formula; space group; case; functional; remark; result
InGaP (68.75% In)/GaAs heterojunction, pseudomorphic on In0.75Ga0.25P(001); -; -; ML-HSE06 + SOC; this method failed a lab check; hole barrier from the first layer into the second -0.5 eV
amorphous Si0.8La0.2O1.38N0.35–4H-SiC interface; -; -; ML-r²SCAN with hybrid band edges; "a learned potential made the glass; this method failed a lab check"; electron barrier 2.2 eV
Hg7AuIn32Se24; P1; -; ML-r²SCAN+rVV10; -; energy of formation -0.4 eV per atom
Co2CuGe3; P2_1/c; -; ML-PBEsol; -; resistivity at 300 K 29 μΩ cm
β-(Al0.75In0.25)2O3/β-Al0.5In0.25Ga1.25O3 heterojunction, pseudomorphic on β-Ga2O3(010); -; -; an ML model of a dielectric-dependent hybrid + SOC; this method failed a lab check; electron barrier from the first layer into the second -0.6 eV
Rb3RhIrI9; P-6m2; -; ML-r2SCAN; -; predicted band gap 1.2 eV
Pd(NO3)2; P2_1/c; -; ML-r²SCAN+rVV10; -; shear modulus 14 GPa
IrO2(110) (rutile structure)–Mo(110) interface; -; -; ML-r²SCAN+rVV10; this method failed a lab check; work of separation 4.1 J/m²
BaGaNbO5; C2/c; La on Ga's site; ML-PBE0; further charges may be stable; transition level above valence band (0/-1) 4.7 eV
ScInO2; R-3m; (01-18) surface; ML-r2SCAN; -; work function 3.7 eV
cubic TiIr3(100) contact to orthorhombic Sc2S3(111); -; -; ML-r²SCAN+rVV10 with HSE06 band edges; this method failed a lab check; electron barrier 0.3 eV
B2O3; Ia-3; O interstitial; ML-HSE06; further charges may be stable; transition level above valence band (+1/0) 1.0 eV
Al3Co/amorphous ZrO2 interface; -; -; ML-r2SCAN; a learned potential made the glass; unrelaxed work of separation 1.9 J/m²
Ba3Ti4Ag8Sn2As8; C2/m; -; ML-r2SCAN; -; plasma frequency 1.7 eV
Mg-terminated KMgF3(001) (cubic perovskite structure)–Nb(110) interface; -; -; ML-r²SCAN+rVV10 with HSE06 band edges; -; electron barrier 3.5 eV
Ca2AsO3N; Pnma; -; ML-r2SCAN; -; hole mass 2.0 m_e
SrAu4Mg2; Cmmm; -; ML-r2SCAN; -; shear modulus 23 GPa
LiCoP4O12; C2/c; -; ML-HSE06; -; electronic permittivity 2.6
Ti2CdN(0001) surface; R-3m; -; ML-RPBE; -; adsorption energy of H by RPBE -0.3 eV
amorphous Ti-Si-La-Zr-O (cation ratio Ti:Si:La:Zr = 68:14:11:7); -; -; ML-r2SCAN; a learned potential made the glass; static dielectric constant 23
AgBiSe2; P-3m1; -; ML-HSE06; -; predicted band gap 0.7 eV
amorphous Se61Nb21Ti18 oxide; -; -; ML-r²SCAN+rVV10; a learned potential made the glass; formation energy -1.9 eV/atom
Ba0.5Ca0.5Zr0.75Sn0.25O3/LaInO3 on LaInO3(001); -; -; an ML model of a dielectric-dependent hybrid + SOC; this method failed a lab check; electron barrier from the first layer into the second -0.5 eV
TiCu6Ni9H16Pd14(001) surface; P4; -; an ML model of the study of adsorption in HSE06+D4 (starting from r²SCAN's structures); -; adsorption energy of O by HSE06+D4 0.5 eV